Calculated results with some random noise added

Calculations on the Be_Ga-Ca_Ga complex in wurtzite GaN (P63mc) with approximate HSE06 yield a E_B (neutral) of 1.14 eV.
Calculations on a La_Zr substitution next to a Ti_Zr substitution in monoclinic ZrO2 (P21/c) with approximate HSE06 (remark: the host may rearrange around La_Zr–Ti_Zr(+2); the host may rearrange around La_Zr(+1)) yield a binding energy (attraction positive) for La_Zr(+1) + Ti_Zr(+1) → La_Zr–Ti_Zr(+2) of 0.12 eV.
Calculations on nitrogen in place of one oxygen atom paired with tantalum replacing a hafnium atom in polar orthorhombic HfO2 with approximate HSE06 yield a complex binding energy, N_O(+2) + Ta_Hf(+1) → N_O–Ta_Hf(+3) of -0.17 eV.
Calculations on the P_C substitutional defect next to the C monovacancy in 4H-SiC (P63mc) with approximate HSE06 yield a fixed-charge binding energy for P_C(+1) + v_C(+2) → P_C–v_C(+3) of -0.88 eV.
With approximate HSE06, we obtain for the nearest-neighbour pair of Ge at a site normally held by Si and a single Mg atom replacing Si in α-quartz SiO2 (remark: the host may rearrange around Ge_Si–Mg_Si(+2); the host may rearrange around Mg_Si(+1); a lower state of Mg_Si(+1) may be missing) a binding energy of the complex formed via Ge_Si(0) + Mg_Si(+1) + h⁺ → Ge_Si–Mg_Si(+2) of 0.67 eV.
With approximate HSE06, we obtain for Li in place of one Ga atom paired with substitutional Zr on the Ga sublattice in monoclinic Ga2O3 a binding energy (positive if they attract) (Li_Ga(0) + Zr_Ga(+1) → Li_Ga–Zr_Ga(+1)) of 0.15 eV.
Calculations on a nearest-neighbor pair of a Hf atom occupying an In site and F at an O site in bixbyite In2O3 with approximate HSE06 yield a binding energy (positive if they attract) (Fermi level at the host's own trapped hole's level) of -0.6 eV.
With approximate HSE06, we obtain for the nearest-neighbour pair of B on the Ge sublattice and one As atom in place of a host Ge atom in diamond-cubic Ge a binding energy evaluated at the conduction band's bottom of 0.05 eV.